According to ML-r2SCAN+rVV10, YON glass (41.7 at.% Y, 49.5 at.% O and 8.7 at.% N) (remark: a learned potential made the glass) has a density (d) of 5.04 g/cc. According to ML-r2SCAN, non-crystalline Fe-B-Nb-Zr (27 at.% B, 9 at.% Nb and 7 at.% Zr, balance Fe) (remark: a learned potential made the glass) has a density (d) of 7.24 g/cc. At the ML-r2SCAN+rVV10 level, amorphous Fe55Ta22Si13Bi10 oxynitride with 29% N (remark: a learned potential made the glass) shows a density (d) of 6.47 g/cc. At the ML-r2SCAN+rVV10 level, tellurium tantalum oxide glass (Ta/(Te+Ta) = 0.25) (remark: a learned potential made the glass) shows a density (d) of 6.07 g/cc. At the ML-r2SCAN+rVV10 level, tantalum hafnium indium oxide glass (Hf/(Ta+Hf+In) = 0.16, In/(Ta+Hf+In) = 0.11) (remark: a learned potential made the glass) shows a density (d) of 7.83 g/cc. At the ML-r2SCAN+rVV10 level, Se-Ge-Zn glass (27 at.% Ge and 9 at.% Zn, balance Se) (remark: a learned potential made the glass) shows a density (d) of 4.29 g/cc. At the ML-r2SCAN+rVV10 level, amorphous Nb69Ti20Y11 oxide (remark: a learned potential made the glass) shows a density (d) of 4.42 g/cc. According to ML-r2SCAN+rVV10, hafnium tungsten aluminum zinc oxide glass (W/(Hf+W+Al+Zn) = 0.29, Al/(Hf+W+Al+Zn) = 0.2, Zn/(Hf+W+Al+Zn) = 0.12) (remark: a learned potential made the glass) has a density (d) of 6.80 g/cc. At the ML-r2SCAN level, non-crystalline Co-La-P-Fe (20 at.% La, 15 at.% P and 11 at.% Fe, balance Co) (remark: a learned potential made the glass) shows a density (d) of 7.24 g/cc. At the ML-r2SCAN+rVV10 level, hafnium boron oxide glass (Hf0.82B0.18O1.91) (remark: a learned potential made the glass) shows a density (d) of 8.49 g/cc. According to ML-r2SCAN+rVV10, amorphous Ag32Zn30Te29Hf9 oxide (remark: a learned potential made the glass) has a density (d) of 6.63 g/cc. At the ML-r2SCAN+rVV10 level, amorphous Sb63B27P10 oxide (remark: a learned potential made the glass) shows a density (d) of 4.70 g/cc. At the ML-r2SCAN+rVV10 level, amorphous Zn62Sn16Al14In8 oxide (remark: a learned potential made the glass) shows a density (d) of 5.60 g/cc. According to ML-r2SCAN+rVV10, Te-Se-Ge glass (11 at.% Se and 5 at.% Ge, balance Te) (remark: a learned potential made the glass) has a density (d) of 5.55 g/cc. At the ML-r2SCAN+rVV10 level, amorphous Ge80Zr13Ti4Bi3 oxide (remark: a learned potential made the glass) shows a density (d) of 4.00 g/cc. At the ML-r2SCAN+rVV10 level, bismuth indium oxide glass (Bi0.64In0.36O1.5) (remark: a learned potential made the glass) shows a density (d) of 7.85 g/cc. According to ML-r2SCAN+rVV10, amorphous Hf93Al7 oxynitride with 16% N (remark: a learned potential made the glass) has a density (d) of 9.42 g/cc. According to ML-r2SCAN+rVV10, amorphous La0.48Hf0.32Zr0.2OxNy (N/(N+O) = 0.5) (remark: a learned potential made the glass) has a density (d) of 7.08 g/cc. At the ML-r2SCAN+rVV10 level, zinc silicon tungsten germanium oxide glass (Si/(Zn+Si+W+Ge) = 0.31, W/(Zn+Si+W+Ge) = 0.19, Ge/(Zn+Si+W+Ge) = 0.04) (remark: a learned potential made the glass) shows a density (d) of 4.66 g/cc. According to ML-r2SCAN+rVV10, Te-Si glass (15 at.% Si, balance Te) (remark: a learned potential made the glass) has a density (d) of 5.15 g/cc. According to ML-r2SCAN+rVV10, zirconium aluminum germanium oxide glass (Al/(Zr+Al+Ge) = 0.23, Ge/(Zr+Al+Ge) = 0.18) (remark: a learned potential made the glass) has a density (d) of 4.87 g/cc. At the ML-r2SCAN+rVV10 level, amorphous Zn40Au36W24 oxide (remark: a learned potential made the glass) shows a density (d) of 7.39 g/cc. At the ML-r2SCAN+rVV10 level, amorphous Si69B17Ge14 oxide (remark: a learned potential made the glass) shows a density (d) of 2.37 g/cc. According to ML-r2SCAN+rVV10, AsTeSe glass (atomic ratio As:Te:Se = 40:30:30) (remark: a learned potential made the glass) has a density (d) of 4.93 g/cc. According to ML-r2SCAN, non-crystalline Co-Zr-Mo-Y (21 at.% Zr, 12 at.% Mo and 8 at.% Y, balance Co) (remark: a learned potential made the glass) has a density (d) of 7.92 g/cc. At the ML-r2SCAN level, amorphous Fe69P11Ni20 (remark: a learned potential made the glass) shows a density (d) of 7.60 g/cc. According to ML-r2SCAN+rVV10, Si-As-S-Te glass (31 at.% As, 23 at.% S and 6 at.% Te, balance Si) (remark: a learned potential made the glass) has a density (d) of 3.23 g/cc. At the ML-r2SCAN+rVV10 level, Hf-Ti-O glass (cation ratio Hf:Ti = 96:4) (remark: a learned potential made the glass) shows a density (d) of 9.34 g/cc. According to ML-r2SCAN+rVV10, amorphous Si77As9B7La7 oxide (remark: a learned potential made the glass) has a density (d) of 2.66 g/cc. According to ML-r2SCAN+rVV10, yttrium lanthanum bismuth oxide glass (Y0.56La0.24Bi0.2O1.5) (remark: a learned potential made the glass) has a density (d) of 6.18 g/cc. At the ML-r2SCAN+rVV10 level, silicon lithium aluminum oxide glass (Si0.84Li0.11Al0.05O1.81) (remark: a learned potential made the glass) shows a density (d) of 2.26 g/cc. According to ML-r2SCAN+rVV10, niobium titanium lanthanum oxide glass (Ti/(Nb+Ti+La) = 0.35, La/(Nb+Ti+La) = 0.26) (remark: a learned potential made the glass) has a density (d) of 4.92 g/cc.